Approximate values from a learned model for possibly hypothetical materials (not calculations)

orthorhombic CsTl2Br3 (Immm) was studied in ML-r2SCAN+rVV10, where its distance to the next valence band equals 0.343 eV.
FrZnCl2F11 (C2) was studied in ML-DFT-r2SCAN, where its distance to the next valence band equals 0.040 eV.
triclinic Ba3Ge2B6O16 (P-1) was studied in ML-r2SCAN+rVV10, where its distance to the next valence band equals 0.030 eV.
orthorhombic Ba2YAlTe5 (Cmc2_1) was studied in ML-r2SCAN+rVV10, where its distance to the next valence band equals 0.005 eV.